Estimates, from a fitted model

# ML-estimated formation enthalpy [eV/atom]; ML-estimated incompressibility [gigapascals]; ML-estimated maximum zone-centre phonon frequency [THz]
EuBi3 = -0.58 43 3.27
cubic Ag0.0552Co2.07Cu0.8648S4 [No. 227] = -0.50 120 12.0
Se2P2HBr3 = -0.24 9 46.7
Rb2RuCl6 = -1.51 15 10.4
La0.06Zr1.94Ni = -0.36 110 6.53
Al2TiGa = -0.43 100 10.3
CsBrCl2 = -1.27 9 9.82
Rb3BN2 = -0.55 29 48.5
Tm2TeO2 = -3.25 90 15.1
La2CaRuO6 = -2.93 130 20.1
TiAl0.64Zn2.36 = -0.30 100 9.56
K3MnF5 = -3.02 41 12.8
B2TiGa = -0.67 180 22.5
CCrO3 = -1.87 120 43.8
cubic Eu0.9Co0.1O [No. 225] = -3.02 110 9.79
Cu8SiTe6 = -0.16 59 10.5
BaYb2S4 = -2.29 64 9.39
AgH2N = 0.08 25 86.7
Rh2In = -0.29 180 6.66
K2Rb2Co3SiS7 = -1.05 28 16.1
Rb5AlO4 = -1.93 37 17.8
Sn3ClF5 = -2.12 17 13.8
Na6ZnS4 = -1.26 33 9.40
La2NbC3 = -0.50 120 26.4
Mn0.37Zn2.63O4 = -1.64 130 21.9
gallium(I) bromide (GaBr) = -0.72 18 4.52
Tm6W2S7O24 = -2.47 80 32.8
cubic Ni15Si4 [No. 220] = -0.40 210 11.1
Y0.82Zr0.18 = -0.06 46 4.61
Na6P4S9 = -0.87 21 16.3
Zn16S7 = -0.49 58 9.01